| formula | space group | system | functional | ionisation energy [eV] |
|---|---|---|---|---|
| Mn6VAsO4F17 | C2/c | (111) surface, from the bulk band edges | ML-HSE06 hybrid DFT | 7.58 |
| Rb₂Ti(OH)₆ | P4/mbm | (201) surface plane, from the bulk band edges | ML-r2SCAN meta-GGA | 5.49 |
| LaAlO₃ | Pnma | (101) surface plane, from the bulk band edges | ML-r²SCAN+U | 5.97 |
| Mg2As2O2S3 | C2/m | (001) surface, from the bulk band edges | ML-HSE06 hybrid DFT | 5.67 |
| GeGa₂Se₄ | I-4 | (001) surface plane, from the bulk band edges | ML-r2SCAN meta-GGA | 5.23 |
| MgIn2O4 | P-31m | (11-21) surface, from the bulk band edges | ML-HSE06 hybrid DFT | 7.38 |
| Sr₂HfSiO₆ | Fm-3m | (221) surface plane, from the bulk band edges | ML-r2SCAN meta-GGA | 5.96 |
| zinc blende BSb | - | (110) surface plane, from the bulk band edges | ML-r²SCAN+rVV10 | 4.72 |
| CsBiH5C8N5 | P1 | (-111) surface, from the bulk band edges | ML-HSE06 hybrid DFT | 6.53 |
| CoTe2O5 | Pnma | (010) surface, from the bulk band edges | ML-HSE06 hybrid DFT | 6.69 |
| K₃Na₂LiAsP₁₇ | P1 | (10-1) surface plane, from the bulk band edges | ML-r2SCAN meta-GGA | 4.38 |
| Zn2SeS | I-42d | (102) surface, from the bulk band edges | ML-r²SCAN+rVV10 | 6.15 |